Neural-network predictions for known or invented materials (not calculations)

melt-quenched amorphous (P2O5)0.227(ZrO2)0.429(GeO2)0.344 | ML-r2SCAN+rVV10 (remark: a learned potential made the glass) | formation energy relative to the pure elements: -2.7 eV atom⁻¹
melt-quenched amorphous (P2O5)0.78(Nb2O5)0.22 | ML-r2SCAN+rVV10 (remark: a learned potential made the glass) | formation energy relative to the pure elements: -2.3 eV atom⁻¹
melt-quenched amorphous (SiO2)0.71(La2O3)0.29 | ML-r2SCAN+rVV10 (remark: a learned potential made the glass) | formation energy relative to the pure elements: -3.4 eV atom⁻¹
melt-quenched amorphous Ti0.63Si0.18Zr0.13B0.06O1.558N0.275 | ML-r2SCAN+rVV10 (remark: a learned potential made the glass) | formation energy relative to the pure elements: -3.0 eV atom⁻¹
melt-quenched amorphous (HfO2)0.824(Al2O3)0.153(La2O3)0.024 | ML-r2SCAN+rVV10 (remark: a learned potential made the glass) | formation energy relative to the pure elements: -3.6 eV atom⁻¹
melt-quenched amorphous (B2O3)0.504(GeO2)0.496 | ML-r2SCAN+rVV10 (remark: a learned potential made the glass) | formation energy relative to the pure elements: -2.2 eV atom⁻¹
amorphous Ge26In14Se60 | ML-r2SCAN+rVV10 (remark: a learned potential made the glass) | formation energy relative to the pure elements: -0.3 eV atom⁻¹
amorphous Ge52C6Sb5Te37 | ML-r2SCAN+rVV10 (remark: a learned potential made the glass) | formation energy relative to the pure elements: 0.1 eV atom⁻¹